Q: What does ML-r²SCAN+rVV10 give for HfLaZrOxNy glass (Hf:La:Zr = 43:36:21, O:N = 76:24) (remark: a learned potential made the glass)?
A: The modulus of elasticity is 114 GPa.